Machine-learning estimates, not calculations

crystal; functional; remark; interface separation energy [J/m2]
Sc2S3 (001)/NdAlO3 (10-14); ML-r2SCAN+rVV10; -; 1.1
tetragonal HfO2 (001)/Zr3GeO8 (101); ML-r2SCAN+rVV10; -; 1.8
Pmn21 AgCu2PS4(010) on Pnma MoO3(100); ML-r2SCAN+rVV10; -; 0.2
I41md NbAs(001) on Fm-3m TaC(100); ML-r2SCAN+rVV10; -; 3
Ni3Sn4 (001)/Ba2NF (10-14); ML-r2SCAN+rVV10; this method failed a lab check: work of separation; 1.1
Ca4Sb2O (001)/BAsO4 (100); ML-r2SCAN+rVV10; -; 0.6
Cr (110)/ScAl3 (100); ML-r2SCAN+rVV10; -; 3.4
I4/mmm Ca4Sb2O(001) on P4/nmm BaHfN2(001); ML-r2SCAN+rVV10; -; 0.5